Calculated results with some random noise added

{"formula": "HfO2", "sg": "Pca21", "case": "Mg at a site normally held by Hf adjacent to the Zr-on-Hf substitution", "xc": "approximate HSE06", "binding energy (positive if they attract) (Fermi level at the conduction band's bottom) [eV]": 0.03}